compound	space group	case	method	ionization energy [eV]
Cu2ScO4	C2/c	(511) surface, from the bulk band edges	ML-r2SCAN meta-GGA	5.9
Mg2CdBeSe4(001) surface	#121	from the bulk band edges	ML-HSE06 hybrid DFT	6.8
La2S3	C2/m	(010) surface, from the bulk band edges	ML-HSE06 hybrid DFT	5.3
Ba3CeInS6(01-12) surface	#167	from the bulk band edges	ML-r2SCAN+rVV10	2.9